Neural-network predictions for known or invented materials

Al0.75Ga0.25As0.5P0.5/In0.8125Al0.1875Sb0.875P0.125, pseudomorphic on InSb(001) / ML-HSE06 + spin-orbit coupling (remark: this method failed a lab check) / conduction band offset (In0.8125Al0.1875Sb0.875P0.125 relative to Al0.75Ga0.25As0.5P0.5) 0.4 eV